According to ML-r²SCAN+rVV10 with HSE06 band edges, a film of orthorhombic Cu3Sn(001) on tetragonal RuIn3(001) (remark: this method failed a lab check) has an Ec − EF at the interface of 0.3 eV.